Surrogate-model predictions

{"formula": "Pnma SrZnO2(001) deposited on P4/nmm BiOCl(001)", "xc": "ML-predicted r²SCAN+rVV10", "interface separation energy [J/m²]": 0.47}
{"formula": "I4/m Ti5Se4(100) deposited on P4132 Ta3Al2C(100)", "xc": "ML-predicted r²SCAN+rVV10", "interface separation energy [J/m²]": 1.85}
{"formula": "Cu3Au(111) on BaSO4(100) (baryte structure)", "xc": "ML-predicted r²SCAN+rVV10", "remark": "this method failed a lab check: a work of adhesion's change between two substrates", "work of interfacial separation per unit area [J/m²]": 0.51}
{"formula": "Im-3m Cs(110) deposited on Pm-3m BaZrO3(100)", "xc": "ML-predicted r²SCAN+rVV10", "remark": "this method failed a lab check: work of separation", "interface separation energy [J/m²]": 0.51}
{"formula": "Cmcm BaPdS2(010) deposited on P63mc CdS(10-10)", "xc": "ML-predicted r²SCAN+rVV10", "interface separation energy [J/m²]": 0.66}
{"formula": "P63/mmc Sr(10-10) deposited on Fddd TiSi2(010)", "xc": "ML-predicted r²SCAN+rVV10", "interface separation energy [J/m²]": 1.87}
{"formula": "Fm-3m PtIn2(111) deposited on I41/a BaMoO4(001)", "xc": "ML-predicted r²SCAN+rVV10", "remark": "this method failed a lab check: work of separation", "interface separation energy [J/m²]": 0.6}
{"formula": "Fm-3m Ir(100) deposited on Fm-3m CaF2(111)", "xc": "ML-predicted r²SCAN+rVV10", "remark": "this method failed a lab check: work of separation", "interface separation energy [J/m²]": 0.51}
{"formula": "Pnma Ca2SiO4(010) deposited on Cmc21 Ge2ON2(100)", "xc": "ML-predicted r²SCAN+rVV10", "interface separation energy [J/m²]": 2.76}
{"formula": "P4/nmm PrOCl(001) deposited on P63mc CdBr2(0001)", "xc": "ML-predicted r²SCAN+rVV10", "interface separation energy [J/m²]": 0.2}
{"formula": "P4/nmm BiOF(001) deposited on P-3m1 MgI2(0001)", "xc": "ML-predicted r²SCAN+rVV10", "interface separation energy [J/m²]": 0.25}
{"formula": "Fm-3m Ni(100) on Pmmn Cu3Sn(100)", "xc": "ML-predicted r²SCAN+rVV10", "interface separation energy [J/m²]": 3.67}
{"formula": "Fm-3m TaC(100) deposited on R-3m Bi3Se4(0001)", "xc": "ML-predicted r²SCAN+rVV10", "interface separation energy [J/m²]": 1.27}
{"formula": "Fm-3m Co2MnSi(111) deposited on Cmcm AgCuS(010)", "xc": "ML-predicted r²SCAN+rVV10", "remark": "this method failed a lab check: work of separation", "interface separation energy [J/m²]": 2.54}
{"formula": "Im-3m Fe(100) deposited on Fm-3m PbSe(111)", "xc": "ML-predicted r²SCAN+rVV10", "remark": "this method failed a lab check: work of separation", "interface separation energy [J/m²]": 1.53}
{"formula": "I4/mmm Sr3Ti2O7(001) on F-43m AlSb(100)", "xc": "ML-predicted r²SCAN+rVV10", "interface separation energy [J/m²]": 1.11}
{"formula": "Im-3m W(110) deposited on Fm-3m Ba2MgWO6(100)", "xc": "ML-predicted r²SCAN+rVV10", "remark": "this method failed a lab check: work of separation", "interface separation energy [J/m²]": 2.11}
{"formula": "P4/nmm InBi(001) deposited on P21/c ZnAs2(100)", "xc": "ML-predicted r²SCAN+rVV10", "remark": "this method failed a lab check: work of separation", "interface separation energy [J/m²]": 0.46}
{"formula": "P63mc ZnO(10-10) deposited on P-3m1 CaCd2P2(0001)", "xc": "ML-predicted r²SCAN+rVV10", "interface separation energy [J/m²]": 0.96}
{"formula": "Ni(111)/HfO2(001) (tetragonal zirconia structure)", "xc": "ML-predicted r²SCAN+rVV10", "remark": "this method failed a lab check: a work of adhesion's change between two substrates", "work of interfacial separation per unit area [J/m²]": 1.37}
{"formula": "I41md NbAs(001) deposited on F-43m AlAs(100)", "xc": "ML-predicted r²SCAN+rVV10", "remark": "this method failed a lab check: work of separation", "interface separation energy [J/m²]": 2.4}
{"formula": "Fd-3m TiW(111) [bcc (111)] deposited on P63/mmc Dy(10-10)", "xc": "ML-predicted r²SCAN+rVV10", "interface separation energy [J/m²]": 3.55}
{"formula": "Cmcm ScSi(010) deposited on Pn-3m Ag2O(110)", "xc": "ML-predicted r²SCAN+rVV10", "remark": "this method failed a lab check: work of separation", "interface separation energy [J/m²]": 3.99}
{"formula": "Pm-3m YbIn(110) deposited on P42/n Nb3Si(100)", "xc": "ML-predicted r²SCAN+rVV10", "interface separation energy [J/m²]": 2.32}